| compound | symmetry | method | effective mass of a hole (m*_h) [m_e] |
|---|---|---|---|
| SrAs2O6 | P-31m | ML-r2SCAN | 6.1 |
| CdGaScSe3S | P1 | ML-r2SCAN+rVV10 | 0.92 |